Estimated by a model fitted to DFT

GaP, Cd on Ga moving with a neighbouring V_Ga in the -4 charge state, zinc-blende by ML-predicted HSE06 → migration barrier 2.14 eV
m-ZrO2, C interstitial immediately neighbouring substitutional Sc on the Zr site by ML-estimated HSE06 → binding energy (attraction positive) for Sc_Zr(-1) + C_i(0) → Sc_Zr–C_i(-1) 0.34 eV
ZnO in P63mc, +6 state of diffusing Mo interstitials, wurtzite by ML-HSE06 → diffusion barrier 1.91 eV
ZnTe, vacancy-mediated Zr_Zn (V_Zn partner) in the 0 charge state, zinc-blende by ML-estimated r2SCAN → activation energy for migration 1.46 eV
4H-SiC in P63mc, single H interstitial and an interstitial Li atom side by side by ML-HSE06 → binding energy of the pair in charge state +2 0.1 eV
bixbyite In2O3, Be occupying one In site immediately neighbouring Be on the In sublattice by ML-HSE06 → complex binding energy, Be_In(-1) + Be_In(0) → Be_In–Be_In(-1) 0.4 eV
α-quartz SiO2, one Li atom in an interstitial position with an extra Si atom between lattice sites as its nearest neighbour by ML-HSE06 (remark: shallow levels aren't counted) → transition level above valence band (+3/+1) 3.23 eV
diamond-cubic Ge, nearest-neighbor pair of interstitial F and Au at a Ge site by estimated HSE06 (remark: shallow levels aren't counted) → +1/0 thermodynamic level (from VBM) 0.02 eV
wurtzite AlN, substitutional Ti on the Al site adjacent to one In atom in place of a host Al atom by ML-predicted HSE06 (remark: shallow levels aren't counted) → ε(0/-1) − E_V 4.9 eV
Si in Fd-3m, indium migration by the interstitial mechanism, diamond-cubic, charge -1 by ML-estimated r2SCAN → energy barrier for diffusion (excluding formation) 1.04 eV
zircon, ZrSiO4, substitutional boron on the silicon sublattice paired with lithium at a silicon site by ML-predicted HSE06 → binding energy (positive if they attract) (B_Si(-1) + Li_Si(-2) → B_Si–Li_Si(-3)) -0.07 eV
hafnon (HfSiO4), nearest-neighbor pair of Ta in place of one Si atom and a P atom occupying a Hf site by ML-predicted HSE06 → complex binding energy for total charge -4 1.36 eV